Formula, Method, Interfacial energy [J/m²]
ErGa3/GaAs(100) interface, ML-r²SCAN, 0.19
ScGa/4H-SiC(0001) interface, ML-r²SCAN, 1.41
Ir2P on AlP(001), ML-r²SCAN, 0.73
ScAs/4H-SiC(000-1) interface, ML-r²SCAN, 2.15
Mo8P5 on AlN(000-1), ML-r²SCAN, 2.28
Zn on InAlP2(110), ML-r²SCAN, 0.58
Pt3Ga on CdSe(000-1), ML-r²SCAN, 0.85
Ni2Ga3/InGaP2(001) interface, ML-r²SCAN, 0.95
Hf2Ga3/BAs(110) interface, ML-r²SCAN, 1.04
Ta2C/InGaP2(001) interface, ML-r²SCAN, 0.80
RuAl on AlGaN2(10-10), ML-r²SCAN, 2.09
ZrOs on InGaAs2(001), ML-r²SCAN, 0.45
Ti2In5/Ge(110) interface, ML-r²SCAN, 0.71
V on Ga2AsSb(001), ML-r²SCAN, 0.36
NiZn on AlN(0001), ML-r²SCAN, 1.95
ErGa3/CdTe(001) interface, ML-r²SCAN, -0.02